Output of a DFT surrogate for real and hypothetical materials

Calculations on orthorhombic Ba₁₈LaGa₈Bi₅Ru₂ [Immm] with ML-DFT-r2SCAN yield an imaginary part of the relative permittivity at 633 nm of 14. With ML-DFT-r2SCAN, we obtain for tetragonal Ca₅AuIn₄ [P4/mmm] an imaginary part of the relative permittivity at 633 nm of 9. Calculations on hexagonal Zr₃W₂GaC₄ [P6₃/mmc] with ML-DFT-r2SCAN yield an imaginary part of the relative permittivity at 633 nm of 21. Calculations on tetragonal ordered TaGa₀.₅Al₀.₅ [P4mm] with ML-DFT-r2SCAN yield an imaginary part of the relative permittivity at 633 nm of 23. Calculations on tetragonal ScFeSb [P4/nmm] with ML-r2SCAN+rVV10 yield an imaginary part of the relative permittivity at 633 nm of 16. Calculations on Ba3La3V15Pt7 [P-6m2] with ML-DFT-r2SCAN yield an imaginary part of the relative permittivity at 633 nm of 23. With ML-DFT-r2SCAN, we obtain for tetragonal Ga₄MoCo₃ [P4/mmm] an imaginary part of the relative permittivity at 633 nm of 20. With ML-DFT-r2SCAN, we obtain for orthorhombic CaAl₅B₂ [Immm] an imaginary part of the relative permittivity at 633 nm of 28. Calculations on tetragonal ZnTc₄Al₅ [P4/mmm] with ML-DFT-r2SCAN yield an imaginary part of the relative permittivity at 633 nm of 10. Calculations on Y6Ti2Co3Si16 [P-1] with ML-DFT-r2SCAN yield an imaginary part of the relative permittivity at 633 nm of 25. Calculations on tetragonal SrCu₉Ge₄ [I4/mcm] with ML-DFT-r2SCAN yield an imaginary part of the relative permittivity at 633 nm of 29. With ML-DFT-r2SCAN, we obtain for tetragonal Ti₂Co₉Ni [P4/mmm] an imaginary part of the relative permittivity at 633 nm of 32.